Machine-learning estimates, not calculations

Al2O3 (C2/m), Ba migration by the vacancy mechanism, θ-phase, on Al's site, paired with a vacancy of Al, charge -4 | ML-r2SCAN | activation energy for migration 3.04 eV
4H-SiC (P63mc), S on C's site next to S on C's site | surrogate HSE06 (remark: shallow levels aren't counted) | location of ε(+4/+2) above the valence band edge 1.51 eV
wurtzite GaN (P63mc), Mg on Ga's site next to interstitial Co | surrogate HSE06 (remark: shallow levels aren't counted) | transition level above valence band (+2/+1) 0.43 eV
LiTaO3, interstitial W, q = +3, rhombohedral | estimated r2SCAN | activation energy for migration 2.41 eV
alpha-quartz SiO2, complex of a C atom occupying an O site and a Be interstitial | ML-HSE06 | charge-neutral pair binding energy 4.39 eV
monoclinic HfO2, O interstitial beside a Li interstitial | surrogate HSE06 | neutral complex dissociation energy 3.19 eV
zinc-blende SiGe, F occupying one Si site and substitutional Ag on the Ge site on neighbouring sites, an ordered alloy | ML-predicted HSE06 | charge-conserving binding energy for Ag_Ge(0) + F_Si(+1) → Ag_Ge–F_Si(+1) 2.34 eV
monoclinic ZrO2, interstitial H next to interstitial Na | estimated HSE06 | fixed-charge binding energy for H_i(+1) + Na_i(+1) → H_i–Na_i(+2) -0.04 eV